Estimates, from a fitted model

# ML-estimated bandgap [eV]; ML-estimated elastic modulus [gigapascals]
Cs1.7Cu0.3Sb, 0.99, 17.1
SrMn3Ge4N8, 2.47, 172
GaP0.96V0.04O4, 6.01, 65
Cs2CdH4, 4.04, 19.3
Sb2S0.09O2.91, 3.15, 50
Rb2SiP2, 1.95, 26.2
(NH4)2PtF6, 3.90, 30.0
cubic Mn2Tl2S7 (space group Fd-3m), 1.53, 43.5
Tl0.97Cs0.03InSe2, 1.27, 36.0
Ga0.8As0.2, 0.74, 85
cubic CCl3Eu2N2Na (space group Fd-3m), 2.41, 43.3
triclinic RhP4 (space group P-1), 0.46, 242
Rb8Mn3Fe2Cl26, 1.65, 19.4
EuIr4In1.8Ga0.2Ge4, 0.27, 167
orthorhombic Mn0.9Ga0.1SiN2 (space group Pna21), 3.59, 239
Ca0.25Sr3Nb2Mg0.75O9, 3.83, 202